Estimates, from a fitted model

# ML-estimated formation enthalpy [eV/atom]
Fe0.72Mn0.28O = -1.61
La3Mn22 = -0.05
AgF5Si = -2.77
Ga0.12Ge0.88 = 0.01
Li$_3$CsCl$_4$ = -2.17
SrY2H8 = -0.63
Na$_2$TeF$_6$ = -2.54
MgSr$_2$N$_2$ = -0.76
Al$_4$Co$_6$Si$_3$Ni$_3$Pd$_6$ = -0.55
Zn$_2$Cu = -0.11
Re$_4$Sb$_3$ = 0.07
HoSmO$_3$ = -3.85
Pb$_3$Mn$_4$ = 0.07
Cr$_2$O = -1.09
Bi$_3$Ca$_5$ = -0.94
Fe3AuN = -0.05
Cu$_3$Cd = -0.02
YGe2 = -0.66
AlMg$_3$SrK$_3$F$_{14}$ = -3.74
MgSb2S6 = -0.52
Cu$_4$GaAl$_3$ = -0.20
InBF$_6$ = -2.93
Cs3Li(MoO4)2 = -2.25
SrCa5S6 = -2.48